Machine-learning estimates, not calculations

Q: What does ML-HSE06 give for a nearest-neighbor Ge_Si–H_i pair in 4H-carborundum (remark: shallow levels aren't counted)?
A: The charge-state transition level (1-/1+) referenced to the VBM is 1.85 eV.

Q: What does ML-HSE06 give for a nearest-neighbor Co_i–Li_i pair in wurtzite gallium mononitride?
A: The complex binding energy (neutral pair from neutral constituents, positive means attraction) is -0.18 eV.

Task: estimate the ML-predicted r2SCAN result for S_i migration in HfO2 (hafnium(IV) oxide) (Pca21, No. 29) (polar orthorhombic, q=0).
Answer: migration barrier 0.93 eV

Q: What does ML-HSE06 give for a nearest-neighbor S_O–C_i pair in monoclinic gallium sesquioxide (remark: shallow levels aren't counted)?
A: The charge-state transition level (0/1+) under the CBM is 0.99 eV.

Q: What does surrogate HSE06 give for a nearest-neighbor Mg_Al–C_i pair in α-aluminum(III) oxide (remark: shallow levels aren't counted)?
A: The charge-state transition level (1-/0) referenced to the VBM is 4.4 eV.